Values estimated by a neural network (not calculations)

| formula | symmetry | theory | result |
|---|---|---|---|
| palladium(111) coating on titanium disilicide (001) (C49 structure) | - | ML-r²SCAN+rVV10 | metal–substrate distance 1.72 angstrom |
| PbMn(PO4)2 | C2/m | ML-r²SCAN | effective hole mass for density of states calculations 3.75 m0 |